Surrogate-model predictions for materials that may not exist (not calculations).

At the ML-r2SCAN with HSE06 band edges level, Sb vacancy in IrSbSi [P21/c] (in the growth that favours it most) (remark: further charges may be stable) shows a defect formation energy at mid-gap of 3.07 eV.
At the ML-r2SCAN with HSE06 band edges level, interstitial Be in MnBeS2 [Pna21] (in the growth that favours it most) (remark: further charges may be stable) shows a defect formation energy at mid-gap of 2.55 eV.
At the ML-r2SCAN+rVV10 with HSE06 band edges level, Cl on S's site in HfS2 [P-3m1] (in the growth that favours it most) (remark: further charges may be stable) shows a defect formation energy at mid-gap of -0.48 eV.
According to an ML model of the study of a defect (r2SCAN, against HSE06's band edges), a H_i center in orthorhombic MgSiAsP [I212121] (remark: further charges may be stable) has a defect formation energy at mid-gap under the most favorable growth conditions of 1.40 eV.
At the ML-r2SCAN with HSE06 band edges level, a N_O center in monoclinic zinc pyrovanadate [C2/c] (under the most favorable growth conditions for the defect) (remark: further charges may be stable) shows a defect formation energy at mid-gap of 3.45 eV.
According to an ML model of the study of a defect (r2SCAN+rVV10, against HSE06's band edges), a Sb_Se center in monoclinic Zn3In4Se9 [C2] (remark: further charges may be stable) has a defect formation energy at mid-gap under the most favorable growth conditions of 1.29 eV.
According to ML-r2SCAN+rVV10 with HSE06 band edges, an Ag_Zn center in orthorhombic ZnSeS2 [Ama2] (under the most favorable growth conditions for the defect) (remark: further charges may be stable) has a defect formation energy at mid-gap of 0.10 eV.
At the ML model of the study of a defect (r2SCAN, against HSE06's band edges) level, Cu on Ge's site in Be2Ge2As3P [C2] (remark: further charges may be stable) shows a defect formation energy at mid-gap under the most favorable growth conditions of 1.52 eV.
At the ML-r2SCAN+rVV10 with HSE06 band edges level, a N_Se center in tetragonal BiAl2Se4 [P4/nnc] (under the most favorable growth conditions for the defect) (remark: further charges may be stable) shows a defect formation energy at mid-gap of 2.01 eV.
According to ML-r2SCAN with HSE06 band edges, a Ti_Ta center in monoclinic Sr2InTaO6 [C2/m] (under the most favorable growth conditions for the defect) (remark: further charges may be stable) has a defect formation energy at mid-gap of -0.30 eV.
According to ML-r2SCAN with HSE06 band edges, a Ga_S center in orthorhombic AgAlP2S6 [Fdd2] (under the most favorable growth conditions for the defect) (remark: further charges may be stable) has a defect formation energy at mid-gap of 2.83 eV.
According to an ML model of the study of a defect (r2SCAN, against HSE06's band edges), interstitial H in FeP4 [C2/c] (remark: further charges may be stable) has a defect formation energy at mid-gap under the most favorable growth conditions of 1.57 eV.
According to ML-r2SCAN+rVV10 with HSE06 band edges, a P_S center in rhombohedral RbDyS2 [R-3m] (under the most favorable growth conditions for the defect) (remark: further charges may be stable) has a defect formation energy at mid-gap of 1.38 eV.
At the ML-r2SCAN+rVV10 with HSE06 band edges level, a Sn_Bi center in orthorhombic Bi2Se2S [Pnma] (under the most favorable growth conditions for the defect) (remark: further charges may be stable) shows a defect formation energy at mid-gap of 0.54 eV.
At the ML-r2SCAN with HSE06 band edges level, P on S's site in ZnS [F-43m] (in the growth that favours it most) (remark: further charges may be stable) shows a defect formation energy at mid-gap of 0.61 eV.
At the ML-r2SCAN+rVV10 with HSE06 band edges level, a Na_Mg center in tetragonal MgSnAs2 [I-42d] (under the most favorable growth conditions for the defect) (remark: further charges may be stable) shows a defect formation energy at mid-gap of 1.25 eV.
At the ML-r2SCAN with HSE06 band edges level, a Se_P center in monoclinic cadmium tetraphosphide [P21/c] (under the most favorable growth conditions for the defect) (remark: further charges may be stable) shows a defect formation energy at mid-gap of 1.32 eV.
According to ML-r2SCAN+rVV10 with HSE06 band edges, a Si_Al center in triclinic CoAlS3 [P1] (under the most favorable growth conditions for the defect) (remark: further charges may be stable) has a defect formation energy at mid-gap of 0.38 eV.
At the ML-r2SCAN with HSE06 band edges level, a F_O center in orthorhombic Ca5Ga6O14 [Cmc21] (under the most favorable growth conditions for the defect) (remark: further charges may be stable) shows a defect formation energy at mid-gap of -0.11 eV.
According to ML-r2SCAN with HSE06 band edges, a Be_B center in orthorhombic K3BS3 [Pnma] (under the most favorable growth conditions for the defect) (remark: further charges may be stable) has a defect formation energy at mid-gap of 0.18 eV.
According to an ML model of the study of a defect (r2SCAN, against HSE06's band edges, with one trapped carrier's self-interaction removed), a Ta_Ti center in monoclinic CdPb2NdAlTi3O12 [P21] (remark: further charges may be stable) has a defect formation energy at mid-gap under the most favorable growth conditions of -0.34 eV.
According to ML-r2SCAN+rVV10 with HSE06 band edges, a Mg_Hg center in tetragonal MgHg3Te4 [I-42m] (under the most favorable growth conditions for the defect) (remark: further charges may be stable) has a defect formation energy at mid-gap of -0.02 eV.
According to ML-r2SCAN with HSE06 band edges, an O_i center in triclinic Sc3AlO6 [P-1] (under the most favorable growth conditions for the defect) (remark: further charges may be stable) has a defect formation energy at mid-gap of 1.50 eV.
At the ML-r2SCAN with HSE06 band edges level, a Sb_Te center in hexagonal Ba3Te2O9 [P63/mmc] (under the most favorable growth conditions for the defect) (remark: further charges may be stable) shows a defect formation energy at mid-gap of 0.87 eV.